Machine-learning estimates for possibly hypothetical materials (not calculations)

At the ML-DD-RSH-CAM level, interstitial Zn in SrZn15S16 in P3m1 (remark: further charges may be stable) shows a transition level above valence band (+1/0) of 2.94 eV. At the ML-r2SCAN+rVV10 level, the hexagonal Ti3Al(0001)/cubic SrMg(100) interface (remark: this method failed a lab check) shows a work of separation of 2.27 J/m². At the ML-r2SCAN level, a largely disordered HfPt/amorphous ZrO2 gate stack, with 2 interfacial O atoms per nm² (remark: a learned potential made the glass) shows a unrelaxed work of separation of 4.65 J/m². According to ML-r2SCAN+rVV10, an Al(110) contact to SnSe2 monolayer has a unrelaxed work of separation of 5.99 J/m². According to ML-r2SCAN, Fe in the Al matrix (T = 450 K) has a free energy of segregation to grain boundaries of -0.36 eV. According to ML-r2SCAN+rVV10, C16H15AgClN3 in No. 2 has a mean electron effective mass of 6.1 electron masses. According to ML-r2SCAN with HSE06's shift, glassy GeSiSe (atomic ratio Ge:Si:Se = 31:18:51) (remark: a learned potential made the glass; this method failed a lab check) has a predicted Tauc gap of 1.18 eV. According to ML-r2SCAN+rVV10 with HSE06 band edges, a native antimony interstitial (Sb_i) in Al3Na3Sb4 in No. 220 (remark: further charges may be stable) has a transition level above valence band (0/-1) of 0.60 eV. At the ML-HSE06 level, Ga2NV4 in No. 141 shows a shear modulus of 98 GPa. At the ML-r2SCAN+rVV10 level, F12PdSb2(101) surface in No. 2 shows an ionization potential of 9.44 eV. According to ML-r2SCAN, a-SiO2/(P,U)Ox/a-HfO2 (P:U = 75:25 in the interlayer) (remark: a learned potential made the glass; this method failed a lab check; the HfO2 is largely crystalline) has a threshold shift of -0.533 V. At the ML-r2SCAN level, RhPb2 on Ga2AsP(110) shows an interface energy of 0.64 J/m².